formula; symmetry; method; estimated bandgap [eV]
Sc10Tc3Sb4PPt2; P63/mmc; ML-r²SCAN; 0.00